1. Sb4Te3O3 [Cm]: ML-r2SCAN+rVV10 bulk modulus 32.1 GPa